A fitted model's guesses for known or invented materials.

## Sr2Si(001) (Pnma) with a ZnTe(110) (F-43m) overlayer
ML-r2SCAN+rVV10 results
remark: this method failed a lab check
work of separation: 1.14 J/m²

## SiC2N4(110) (Pn-3m) with a La(0001) (P6_3/mmc) overlayer
ML-r2SCAN+rVV10 results
remark: this method failed a lab check
work of separation: 1.60 J/m²

## P-3m1 AgScSe2(10-10) on I-42d AgGaSe2(110)
ML-r2SCAN+rVV10 results
remark: this method failed a lab check
work of separation: 0.77 J/m²

## Cu3Al(100) (Pmmn) with a TiNb3O6(10-11) (R-3) overlayer, lattice match 2
ML-r2SCAN+rVV10 results
remark: this method failed a lab check
work of separation: 1.35 J/m²

## R-3m NaInSe2(10-14) on F-43m BP(100)
ML-r2SCAN+rVV10 results
remark: this method failed a lab check
work of separation: 1.14 J/m²

## Ba4As2O(001) (I4/mmm) with a Na2Se(111) (Fm-3m) overlayer
ML-r2SCAN+rVV10 results
remark: this method failed a lab check
work of separation: 0.54 J/m²

## GeTe(110) (Fm-3m) with a SrHfO3(010) (Pnma) overlayer
ML-r2SCAN+rVV10 results
remark: this method failed a lab check
work of separation: 0.70 J/m²

## NaH(100) (Fm-3m) with a SrPd2(100) (Fd-3m) overlayer
ML-r2SCAN+rVV10 results
remark: this method failed a lab check
work of separation: 0.87 J/m²

## CaGeN2(110) (I-42d) with a Lu(0001) (P6_3/mmc) overlayer
ML-r2SCAN+rVV10 results
remark: this method failed a lab check
work of separation: 3.13 J/m²

## Fm-3m ZrB12(100) on P-3m1 CaI2(0001)
ML-r2SCAN+rVV10 results
remark: this method failed a lab check
work of separation: 0.31 J/m²

## SnO2(100) (P4_2/mnm) with a PdCoO2(01-15) (R-3m) overlayer
ML-r2SCAN+rVV10 results
remark: this method failed a lab check
work of separation: 1.68 J/m²

## Si3Ge(112) (P-4m2) [diamond structure (110)] with a PtS(112) (P4_2/mmc) overlayer
ML-r2SCAN+rVV10 results
remark: this method failed a lab check
work of separation: 2.32 J/m²

## Fd-3m MgSc2S4(110) on P-3m1 TiTe2(0001)
ML-r2SCAN+rVV10 results
remark: this method failed a lab check
work of separation: 0.25 J/m²

## P4/nmm SnO(001) on R-3m Bi2Se3(0001)
ML-r2SCAN+rVV10 results
remark: this method failed a lab check
work of separation: 0.29 J/m²

## Cu(110) (Fm-3m) with a Ti8Se3(20-1) (C2/m) overlayer, lattice match 4
ML-r2SCAN+rVV10 results
remark: this method failed a lab check
work of separation: 3.28 J/m²

## PdS2(001) (Pbca) with a BeF2(10-10) (P3_121) overlayer
ML-r2SCAN+rVV10 results
remark: this method failed a lab check
work of separation: 0.34 J/m²